Estimates, from a fitted model

Each compound, then its ML-estimated E_g [eV]
Ce5I3P2S9 is 2.1
AgGeNd<sub>3</sub>Se<sub>7</sub> is 1.9
Na<sub>0.7</sub>Ag<sub>0.3</sub>SbTe<sub>2</sub> is 0.59
lithium silver selenide (Li<sub>0.95</sub>Ag<sub>0.05</sub>Se<sub>2</sub>) is 1.5
potassium lithium silver sulfide (KLi<sub>0.2</sub>Ag<sub>0.8</sub>S) is 2.2
monoclinic neodymium iron molybdenum oxide (Nd<sub>3</sub>FeMo<sub>2</sub>O<sub>12</sub>) (C2/c, no. 15) is 2.1
Ge<sub>0.14</sub>Sn<sub>0.86</sub>O<sub>2</sub> is 3.8
lead indium sulfide (Pb<sub>0.9</sub>In<sub>0.1</sub>S) is 0.9